Compound; Symmetry; Theory; Bulk modulus K [GPa]
V7Ga2SnC4S2; P6_3/mmc; ML-r2SCAN; 155
NiCu2S6; C2/c; ML-r2SCAN+rVV10; 68
Bi3Al5S12; C2/m; ML-r2SCAN; 41
Ti2Mn3Si4; Cmce; ML-r2SCAN; 148
Na3Cu2IrO6; P-1; ML-r2SCAN; 92
CaCu9Si2; I4_1/amd; ML-r2SCAN+rVV10; 134
Ta4FeMo7Pt; I4/mmm; ML-r2SCAN; 245
Ca3Mn2P4; C2/m; ML-r2SCAN; 59